Machine-learning estimates, not calculations

surrogate HSE06 predicts that the Li_Ga-Si_In pair in crystalline InGaZnO4, with Ga and Zn ordered in rows has a binding energy (positive if they attract) (Li_Ga(-1) + Si_In(+1) → Li_Ga–Si_In(0)) of 0.76 eV.
ML-estimated HSE06 gives the nearest-neighbour pair of a single Lu atom replacing Si and one F atom in an interstitial position in alpha-quartz SiO2 (P3221) (remark: shallow levels aren't counted) a transition level below conduction band (+1/0) of 7.13 eV.
ML-estimated HSE06 gives Se at an As site next to interstitial Ni in cubic GaAs a binding energy (attraction positive) for Se_As(+1) + Ni_i(0) → Se_As–Ni_i(+1) of 0.04 eV.
surrogate HSE06 predicts that Ge on the Hf sublattice adjacent to La substituting for Zr in Hf0.5Zr0.5O2 in hafnia's polar orthorhombic form, with Hf and Zr in alternate (001) planes (remark: shallow levels aren't counted) has a ε(-1/-3) referenced to the valence band edge of 4.45 eV.
ML-estimated HSE06 predicts that the first-neighbour pair formed by one P atom in place of a host Zn atom and C on the Zn sublattice in zinc-blende ZnTe has an energy lowering upon pairing, C_Zn(+2) + P_Zn(+1) → C_Zn–P_Zn(+3) of -0.16 eV.
estimated r2SCAN predicts that Cr in interstitial configuration in the +1 charge state in BN (zinc-blende) has a migration energy of 2 eV.
ML-HSE06 predicts that a Mg atom occupying a Ga site paired with a Ga vacancy in wurtzite GaN (P63mc) has a fixed-charge binding energy (q = +1) of 1.01 eV.
ML-predicted r2SCAN gives As_N + V_N complex with charge -1 in wurtzite AlN a long-range migration barrier of 4.95 eV.
ML-estimated HSE06 gives a single Ge interstitial next to Ca on the Ge sublattice in alpha-quartz GeO2 (P3121) a binding energy for Ca_Ge(-2) + Ge_i(0) → Ca_Ge–Ge_i(-2) of 1.22 eV.
ML-predicted HSE06 predicts that W occupying one Hf site with W at a site normally held by Hf as its nearest neighbour in monoclinic HfO2 (P21/c) has a defect-pair binding energy for W_Hf(-1) + W_Hf(-1) → W_Hf–W_Hf(-2) of 0.15 eV.
ML-predicted HSE06 gives the Fe interstitial in the first coordination shell of a single Na interstitial in zinc-blende ZnS a pair binding energy for a Fermi level at the valence band's top of -0.74 eV.
ML-predicted HSE06 predicts that a complex of a germanium atom occupying a gallium site and an extra, interstitial fluorine atom in monoclinic Ga2O3 has a binding energy (positive if they attract) (Fermi level at mid-gap) of 0.49 eV.